Learned estimates of DFT results for materials that may not exist.

R-3c LaAlO3(0001)/C2/c SnNb2O6(100) junction by ML-r2SCAN+rVV10 (remark: this method failed a lab check) → separation work 0.9 J/m²
R-3m RbLaO2(0001)/Fm-3m Ir(111) junction by ML-r2SCAN+rVV10 (remark: this method failed a lab check) → separation work 0.6 J/m²
Im-3m Cs(110)/P63/mcm Y5Si3(10-10) junction by ML-r2SCAN+rVV10 (remark: this method failed a lab check) → separation work 0.7 J/m²
C2/c SnNb2O6(100)/I-42m Cu2CdSiTe4(001) junction by ML-r2SCAN+rVV10 (remark: this method failed a lab check) → separation work 0.4 J/m²
Cmce Ba2PdF6(100) on P42/mnm TiO2(100) by ML-r2SCAN+rVV10 (remark: this method failed a lab check) → separation work 1.0 J/m²
P-6m2 NbN(10-11)/R-3c Al2O3(0001) junction by ML-r2SCAN+rVV10 (remark: this method failed a lab check) → separation work 2.3 J/m²
I41/amd Mo2N(001)/P-31m PbSb2O6(11-20) junction by ML-r2SCAN+rVV10 (remark: this method failed a lab check) → separation work 2.6 J/m²
Fm-3m Au(111) on P42/mnm SnO2(101) by ML-r2SCAN+rVV10 (remark: this method failed a lab check) → separation work 1.1 J/m²
Amm2 BaTiO3(100)/R-3m Bi2Te3(0001) junction by ML-r2SCAN+rVV10 (remark: this method failed a lab check) → separation work 0.4 J/m²
P6/mmm TaB2(10-11)/P63mc CdS(10-10) junction by ML-r2SCAN+rVV10 (remark: this method failed a lab check) → separation work 0.9 J/m²
Fm-3m Xe(100) on Pnnm PtGe2(110) by ML-r2SCAN+rVV10 (remark: this method failed a lab check) → separation work 0.2 J/m²
Pm-3m Ca3SnO(100)/R-3m AgScO2(01-12) junction by ML-r2SCAN+rVV10 (remark: this method failed a lab check) → separation work 1.2 J/m²
Pm-3m NiAl(110) on P63mc ZnS(0001)A [4H polytype] by ML-r2SCAN+rVV10 (remark: this method failed a lab check) → separation work 1.3 J/m²
Fm-3m AgCl(100)/P63mc AlN(11-20) junction by ML-r2SCAN+rVV10 (remark: this method failed a lab check) → separation work 1.5 J/m²
Fd-3m LiZn(100) on Fm-3m Cu(110), fit 4 by ML-r2SCAN+rVV10 (remark: this method failed a lab check) → separation work 2.5 J/m²
R-3m MgAl2Se4(0001)/P63cm YInO3(10-10) junction by ML-r2SCAN+rVV10 (remark: this method failed a lab check) → separation work 0.4 J/m²
R3c Ag3AsS3(11-20)/Immm Rb2PtS2(001) junction by ML-r2SCAN+rVV10 (remark: this method failed a lab check) → separation work 0.6 J/m²
Pbcn Mo2C(101)/I41/a ZrGeO4(112) junction by ML-r2SCAN+rVV10 (remark: this method failed a lab check) → separation work 2.7 J/m²
Fm-3m PrH2(110)/C2/c ZrMo2O8(001) junction by ML-r2SCAN+rVV10 (remark: this method failed a lab check) → separation work 1.9 J/m²
Fm-3m GeTe(111)/P63/mmc PtSn(10-10) junction by ML-r2SCAN+rVV10 (remark: this method failed a lab check) → separation work 1.1 J/m²
R-3m CaCN2(01-12) on F-43m ZnSe(110) by ML-r2SCAN+rVV10 (remark: this method failed a lab check) → separation work 0.7 J/m²
P4/mmm NbIr(110)/Fm-3m BaSe(100) junction by ML-r2SCAN+rVV10 (remark: this method failed a lab check) → separation work 1.4 J/m²
Fm-3m Au(111) on Pnnm FeAs2(010) by ML-r2SCAN+rVV10 (remark: this method failed a lab check) → separation work 1.6 J/m²
I41/amd MoB(001)/Fm-3m PbSe(100) junction by ML-r2SCAN+rVV10 (remark: this method failed a lab check) → separation work 1.3 J/m²